Within ML-r²SCAN+rVV10, the (010) Mg2SnGeN4 surface (Pc) is found to have a γ_surf of 1.91 J/m². Li6VO5Cl (F-43m) was studied in ML-r²SCAN+U, where its predicted bandgap energy equals 4.06 eV. PbCrPuO6 (P-31c) was studied in ML-r2SCAN, where its high-frequency dielectric constant ε∞ (r2SCAN) equals 7.51. Within ML-r²SCAN+rVV10, amorphous 81ZrO2-19PbO (mol%) (remark: a learned potential made the glass) is found to have a density (d) of 6.06 g/cm3. O6GaGe (P4/mmm) was studied in ML-r2SCAN, where its ħω_p equals 1.76 eV. amorphous 64.4B2O3-27.9Al2O3-7.7HfO2 (mol%) was studied in ML-r²SCAN+rVV10 (remark: a learned potential made the glass), where its density (d) equals 2.51 g/cm3. The (001) surface of Al3SbSe6 (P21/m) was studied in ML-r²SCAN+D4, where its γ_surf equals 0.14 J/m². Within ML-r2SCAN, Cr(SeO3)F (Pnna) is found to have an average electron effective mass of 2.08 m_0. Within ML-r²SCAN+rVV10 with HSE06 band edges, Fe (110)/MoO3 (100) is found to have an n-SBH of 0.38 eV. Within ML-r2SCAN, the Zr2Rh/SiGe (001) interface is found to have a specific interfacial energy of -0.51 J/m². A N_Se center in ZnB2Se4 (I-4) was studied in ML-r²SCAN+rVV10 with HSE06 band edges (remark: further charges may be stable), where its trap level Et − Ev (0/-1) equals 0.30 eV. Mn and Fe on each other's sites in VMn2Fe (F-43m) (charge: 0) was studied in ML-r2SCAN, where its formation energy of a pair of neighbouring anti-site defects equals -0.16 eV.